## Sr3Cd5As4N2O15 in Pc
ML-r²SCAN results
CB1–CB2 separation: 1.41 eV

## SrLaInO4 in Pmc2_1
ML-r²SCAN results
CB1–CB2 separation: 0.67 eV